{"formula": "AcY₂Zr₄P₂N₆", "sg": "Imm2", "xc": "ML-r²SCAN", "predicted E_gap [eV]": 0.00}
{"formula": "Tm₂Co₂Al", "sg": "Immm", "xc": "ML-r²SCAN", "Drude plasma frequency [eV]": 3.00}
{"formula": "PdGa₅/ZnO(0001) interface", "xc": "ML-r²SCAN", "specific interface energy γi [J m⁻²]": 0.46}
{"formula": "Mn₂In₄Ni₂B₁₃", "sg": "C2/m", "xc": "ML-r²SCAN", "Drude plasma frequency [eV]": 2.82}
{"formula": "SrScZrAs₃", "sg": "R3̄m", "xc": "ML-r²SCAN", "elastic shear modulus [GPa]": 50}
{"formula": "KSnBrF₂", "sg": "P2₁/m", "xc": "ML-r²SCAN+rVV10", "CBM effective mass [m0]": 0.80}
{"formula": "junction between Sr₀.₅Pb₀.₅Zr₀.₇₅Hf₀.₂₅O₃ and NaNbO₃ on a (001) SrTiO₃ substrate", "xc": "an ML model of a dielectric-dependent hybrid + SOC", "remark": "this method failed a lab check", "CBO (NaNbO₃ relative to Sr₀.₅Pb₀.₅Zr₀.₇₅Hf₀.₂₅O₃) [eV]": -1.56}
{"formula": "Ca3N2", "sg": "R-3c", "case": "(11-20) surface, from the bulk band edges", "xc": "ML-r²SCAN", "valence band maximum below the vacuum level [eV]": 2.59}
{"formula": "U₂P₂O₁₁", "sg": "P2₁/c", "xc": "ML-HSE06", "clamped-ion dielectric permittivity ε(∞)": 3.00}
{"formula": "NbPd₃/InGaAs₂(001) interface", "xc": "ML-r²SCAN", "specific interface energy γi [J m⁻²]": 0.55}
{"formula": "glassy GeSiTeSe (atomic ratio Ge:Si:Te:Se = 36:16:8:40)", "xc": "an ML model of a learned potential", "volumetric mass density [g/cc]": 4.21}
{"formula": "MgCoOSe", "sg": "Cc", "xc": "ML-r²SCAN and HSE06", "static dielectric constant κ": 8.4}